Q: What does ML-r2SCAN meta-GGA give for Zr5InSr3 [P63/mcm]?
A: The reflectivity at 550 nm is 53.9 %.

Task: estimate the ML-r2SCAN meta-GGA result for Y2HfAl8Ga3 [P-4m2].
Answer: reflectivity at 550 nm 62.2 %

Task: estimate the ML-r2SCAN meta-GGA result for Pd2Ca [Pnma].
Answer: reflectivity at 550 nm 51.8 %

Q: What does ML-r2SCAN meta-GGA give for La3Th4Ga3 [P63mc]?
A: The reflectivity at 550 nm is 68.4 %.

Task: estimate the ML-r2SCAN meta-GGA result for LaSc2GeCu [P4/mmm].
Answer: reflectivity at 550 nm 49.3 %

Q: What does ML-r²SCAN+rVV10 give for BaY2Bi3 [Immm]?
A: The reflectivity at 550 nm is 32.2 %.

Task: estimate the ML-r2SCAN meta-GGA result for Ca2Ga5Ni3Pd5W9 [R-3m].
Answer: reflectivity at 550 nm 55.1 %

Task: estimate the ML-r2SCAN meta-GGA result for Y2RhAuAl4 [Amm2].
Answer: reflectivity at 550 nm 53.5 %

Task: estimate the ML-r2SCAN meta-GGA result for SrCoSb4Pd6Rh4 [R32].
Answer: reflectivity at 550 nm 54.2 %

Q: What does ML-r2SCAN meta-GGA give for AlFeNi2Ir5 [Cm]?
A: The reflectivity at 550 nm is 65.8 %.

Q: What does ML-r2SCAN meta-GGA give for Pd3Cu2Ga4 [C2/m]?
A: The reflectivity at 550 nm is 59.9 %.

Q: What does ML-r2SCAN meta-GGA give for HoNi10Si2 [P4/nmm]?
A: The reflectivity at 550 nm is 60.3 %.

Task: estimate the ML-r2SCAN meta-GGA result for Pd7GaMg2 [I4/mmm].
Answer: reflectivity at 550 nm 59.9 %

Task: estimate the ML-r2SCAN meta-GGA result for Mg2NbPt5B2 [P4/mbm].
Answer: reflectivity at 550 nm 52.8 %

Q: What does ML-r2SCAN meta-GGA give for Ti4GaSnN2 [P-6m2]?
A: The reflectivity at 550 nm is 53.6 %.

Task: estimate the ML-r2SCAN meta-GGA result for SeSc6Zn2 [C2/m].
Answer: reflectivity at 550 nm 48.7 %

Task: estimate the ML-r2SCAN meta-GGA result for YIr6Sn4 [Cmm2].
Answer: reflectivity at 550 nm 50.8 %

Q: What does ML-r2SCAN meta-GGA give for Lu2Al3Si5 [P4/mnc]?
A: The reflectivity at 550 nm is 61.7 %.

Task: estimate the ML-r2SCAN meta-GGA result for Ru4AuGe [Pmmn].
Answer: reflectivity at 550 nm 67.1 %

Task: estimate the ML-r2SCAN meta-GGA result for V4AlAs [P4/mmm].
Answer: reflectivity at 550 nm 54.0 %

Task: estimate the ML-r2SCAN meta-GGA result for Sr3Zn4Ru4 [Immm].
Answer: reflectivity at 550 nm 58.4 %

Task: estimate the ML-r2SCAN meta-GGA result for La9GePt2Rh12 [I4/mmm].
Answer: reflectivity at 550 nm 49.3 %

Task: estimate the ML-r2SCAN meta-GGA result for Y2GaSc7 [P4mm].
Answer: reflectivity at 550 nm 50.5 %

Task: estimate the ML-r2SCAN meta-GGA result for Sr2IrGaC [Amm2].
Answer: reflectivity at 550 nm 43.2 %

Q: What does ML-r2SCAN meta-GGA give for Ti3Rh2Pd [P4/mmm]?
A: The reflectivity at 550 nm is 47.2 %.

Task: estimate the ML-r2SCAN meta-GGA result for Mg2RhNi [P6/mmm].
Answer: reflectivity at 550 nm 58.9 %

Q: What does ML-r2SCAN meta-GGA give for Mg2Pt5Co [Pmm2]?
A: The reflectivity at 550 nm is 62.9 %.

Task: estimate the ML-r²SCAN+rVV10 result for BiGe5Se6 [C2/m].
Answer: reflectivity at 550 nm 67.3 %

Task: estimate the ML-r2SCAN meta-GGA result for LaAlGe3 [R3m].
Answer: reflectivity at 550 nm 52.7 %

Task: estimate the ML-r2SCAN meta-GGA result for Mn2CrAl [Fm-3m].
Answer: reflectivity at 550 nm 43.1 %

Task: estimate the ML-r2SCAN meta-GGA result for Ba2Ge3Y6 [P-62m].
Answer: reflectivity at 550 nm 43.7 %

Q: What does ML-r²SCAN+rVV10 give for BaPtBi [I41md]?
A: The reflectivity at 550 nm is 41.8 %.